Mn₂NiZn (Fm3̄m); ML-DFT-r2SCAN; reflectance (650 nm) 47 %
Ca₂TaCuGa₄ (Amm2); ML-DFT-r2SCAN; interband ε2 (1 eV) 28